Estimates from a network trained on simulations for possibly hypothetical materials

crystal	space group	case	theory	remark	result
CuCrTiS4	Pnma	Co on Cu's site	ML-r2SCAN+rVV10 with HSE06 band edges	further charges may be stable	(0/-1) CTL above the VBM 0.91 eV
monoclinic BaSiP<sub>2</sub>	C2/c	vacant P site	ML-DD-RSH-CAM	further charges may be stable	(+1/0) CTL above the VBM 1.29 eV